Estimates from a network trained on simulations for real and hypothetical materials (not simulated directly):

NbPt$_3$Rh$_2$ in Cmmm by ML-r²SCAN => real part ε$_1$ of the complex permittivity for 633 nm light -1.5
NaPbAlF6 in P-31c by ML-r²SCAN => ω$_{LO}$,max 634 cm⁻¹
La$_2$ThTe$_5$ in Pnma by ML-r2SCAN shifted to the HSE06 gap => ideal solar cell efficiency η (thickness L = 0.5 μm, direct absorption) 21.3 %
Y$_4$ZnGaCuRu$_3$ in P$\bar{6}$2m by ML-r²SCAN => width of the hyperbolic region 0.000 eV
ZrRu in Pnma, (001) slab by ML-r²SCAN => half the trace of the surface stress tensor (tensile positive) 1.84 N/m
rhombohedral Pt$_3$Te$_4$(0001)/tetragonal SrHCl(001) interface by ML-r2SCAN+rVV10 with HSE06 band edges (remark: this method failed a lab check) => p-type SBH 2.18 eV
C$_9$H$_{13}$NO$_5$ in P2$_1$2$_1$2$_1$ by ML-r2SCAN+rVV10 => B/G 2.02
RhPdLaAl in P4mm by ML-r²SCAN => Im ε$_{inter}$ at ħω = 1 eV 34.9